These calculated values have been blurred a little, so none is exact.

Turning to a bilayer with CdCl₂ on top of GaS (remark: this method failed a lab check: barrier for holes), the approximate r²SCAN+rVV10 with HSE06 band edges valence-band edge of GaS above that of CdCl₂ amounts to 2.5 eV.
The entry for the boron-magnesium pair (B(C)–Mg(Si)) in 4H-SiC (P6₃mc) (remark: B_C–Mg_Si can rearrange into a lower defect) records the approximate r2SCAN meta-GGA metastable (0/−1) level relative to the valence band maximum as about -0.11 eV.
With the approximate r2SCAN meta-GGA functional, the 3D migration barrier for Clᵢ diffusion in rhombohedral AlLaO₃ (R3̄c, rhombohedral, singly positive) works out to about 1.89 eV.
Result for the Sb-for-As or Sb-for-P substitution at the heterointerface of In₀.₅Al₀.₅As on (001)-oriented InP (impurity sheet density 1.43×10¹⁴ cm⁻²), approximate HSE06 hybrid DFT level, partition energy in In₀.₅Al₀.₅As relative to InP: about -0.03 eV.
If you need the impurity energy at the interface relative to the Ge interior for Bi_Ge or Bi_Si at the Si₀.₅Ge₀.₅/Ge(001) heterointerface (impurity sheet density 1.55×10¹⁴ cm⁻²) (remark: the alloy is an ordered stand-in), approximate r2SCAN meta-GGA gives -0.07 eV.
Approximate HSE06 with spin–orbit coupling predicts the change in electron Schottky barrier height for P_Si in the film at the a-Ti₀.₅₀Si₀.₅₀/Si interface (sample 14, site 4, neighbors: 5 Ti, 3 Si) to be 0.15 eV.
The conduction-band edge of Bi₂Te₃ above that of MoSSe that approximate r²SCAN+rVV10 with HSE06 band edges assigns to a bilayer with Bi₂Te₃ on top of MoSSe is about -1.11 eV.
In this work, the impurity energy at the interface relative to the Si interior for C in place of Ge or Si at the interface of Si0.5Ge0.5 on Si(001) (1.69×10¹⁴ per cm²) (remark: the alloy is an ordered stand-in) at the approximate HSE06 hybrid DFT level is -0.1 eV.
Our approximate r2SCAN meta-GGA estimate of the valence-band edge of AlAs above that of GaAs for the AlAs/GaAs(001) interface is about -0.48 eV.
The binding energy of the complex for neutral defects (energy cost of separating the pair) obtained with approximate HSE06 hybrid DFT for the fluorine-indium pair (F(O)–In(Sn)) in rutile SnO₂ is 3.01 eV.
For reference, the approximate HSE06 hybrid DFT binding energy of the complex for neutral defects (energy cost of separating the pair) for Hf on La's site next to Y on La's site in hexagonal La2O3 (P-3m1) (remark: a level of Hf_La(0) may be missing) is 0.03 eV.
Approximate HSE06 hybrid DFT binding energy of the complex for Fermi level at the valence band maximum (energy cost of separating the pair) for the boron-fluorine pair (B(C)–F(C)) in 4H-SiC: about 1.17 eV.
The rigid work of separation obtained with approximate r2SCAN meta-GGA for the interface between Pt₃Sr and Al₂O₃ (remark: a learned potential made the glass) is about 2.01 J m⁻².
For the migration energy barrier Em parallel to the (1 0 0) plane for Pt migration by the interstitial mechanism in ZrO2 (P21/c, monoclinic, charge 0) (remark: The lowest form's or the saddle's largest moves, in the smaller cell and then in HSE06, add up to over 0.8 Å, so HSE06's value is less sure), the approximate r2SCAN meta-GGA value is 2.8 eV.
